Estimates, from a fitted model

# ML-estimated formation enthalpy [eV/atom]; ML-estimated bulk modulus K [GPa]; ML-estimated volume per atom [Å³]; ML-estimated Debye temperature [kelvin]
Cr4O3 = -1.6 153 10.66 510
monoclinic K2HfO3 [C2/c] = -2.8 57 17.54 310
cubic TiNi2 [Fd-3m] = -0.36 187 12.40 440
Hg5Au2 = -0.05 57 21.6 100
PdAs2S7 [P21] = -0.18 18.6 22.4 210
Na3Se3S2Ag7 = -0.47 43.0 21.4 180
Na0.6Ag0.4TaO3 = -2.6 155 12.35 420
MnCoV2O7 = -2.2 87 12.24 410
Mg2Cd11 = -0.03 48.4 21.5 200
CaF6Hf = -4.1 44.6 18.38 300
Ta0.2Nb0.8P = -1.0 207 15.78 540
NaHCl2 = -1.4 15.1 21.2 240
Rb2SeI6 = -0.72 13.6 41.1 110
Sc2TeS6 = -1.2 41.4 21.9 280
Zn3InPd3OF19 = -1.9 38.9 12.70 290
S6OsCd2 = -0.44 62 20.2 250
Sr2GeO4 = -2.9 88 15.02 400
Eu5V2SiO8 = -3.0 111 14.24 390
Rb3Si = -0.01 7.8 53.1 110
CuPb2 = 0.07 55 23.1 150
Mn(NH)2 = -0.20 48.4 8.78 450
orthorhombic Y4Re4O11 [Pbam] = -2.6 174 12.38 410
Co8Se = -0.06 153 11.97 390
H4P3 = 0.02 9.1 13.88 270
EuFO = -3.8 132 13.79 360
LuNi3 = -0.41 144 13.90 320
La2ZnCr2S7 = -1.6 76 20.5 320
SrPr5I3O7 = -3.3 51 21.5 250
ReLi2Cl6 = -1.4 21.6 21.9 210
Na2Re2P2IrO15 = -1.9 41.4 13.71 290
CrSi0.8Ge0.2Te3 = -0.30 36.0 26.9 220
BiSe3 = -0.22 27.6 27.1 160